| compound | method | remark | electron barrier [eV] |
|---|---|---|---|
| WS2 monolayer/amorphous B2O3 interface | ML-r²SCAN with hybrid band edges | a learned potential made the glass; this method failed a lab check | 3.38 |
| GaSb/amorphous Hf0.9Mg0.1O1.9 interface | ML-r²SCAN with hybrid band edges | a learned potential made the glass; this method failed a lab check | 2.37 |
| amorphous Ti1O1.71N0.19 on InP | ML-r²SCAN with hybrid band edges | a learned potential made the glass; this method failed a lab check | 1.04 |
| amorphous Mg0.8Nb0.2O1.11N0.12 on monolayer MoS2 | ML-r²SCAN with hybrid band edges | a learned potential made the glass; this method failed a lab check | 2.61 |
| 3C-SiC/amorphous Sr0.5Ta0.5O1.07N0.46 interface | ML-r²SCAN with hybrid band edges | a learned potential made the glass; this method failed a lab check | 1.95 |
| WSe2 monolayer/amorphous Al0.6La0.4O1.5 interface | ML-r²SCAN with hybrid band edges | a learned potential made the glass; this method failed a lab check | 2.40 |
| Si/amorphous Ca0.9Al0.1Te1.05 interface | ML-r²SCAN with hybrid band edges | a learned potential made the glass; this method failed a lab check | 1.37 |
| amorphous P0.9Zr0.1O2 on GaN | ML-r²SCAN with hybrid band edges | a learned potential made the glass; this method failed a lab check | 4.61 |